Surrogate-model predictions

{"formula": "Fm-3m TaC(100)/Cmcm ZrGe2(021)", "xc": "ML-r²SCAN+rVV10", "interface separation energy [J m⁻²]": 1.47}
{"formula": "F-43m ZnS(110)/R3m GeTe(11-20)", "xc": "ML-r²SCAN+rVV10", "interface separation energy [J m⁻²]": 0.28}